Compound & Symmetry & Theory & Electronic contribution to the dielectric constant \\
\hline
ordered Al$_{0.4}$Ga$_{0.6}$SiSbSe & R3m & ML-hybrid DFT (HSE06) & 9.2 \\